{"compound": "amorphous GeTeSe (atomic ratio Ge:Te:Se = 14:52:34)", "method": "ML-r2SCAN+rVV10", "remark": "a learned potential made the glass", "elastic modulus [GPa]": 16.9}
{"compound": "LaCd2", "space_group": "#191", "system": "neutral lanthanum vacancy, La-rich", "method": "ML-DFT-r2SCAN", "formation enthalpy [eV]": 2.32}
{"compound": "AsNiRh2", "space_group": "P42/mmc", "system": "neutral As vacancy, As-rich", "method": "ML-DFT-r2SCAN", "formation enthalpy [eV]": 3.06}
{"compound": "Ga3Sc on an a-ZrO2 substrate", "method": "ML-DFT-r2SCAN", "remark": "a learned potential made the glass; this method failed a lab check", "eWF [eV]": 3.76}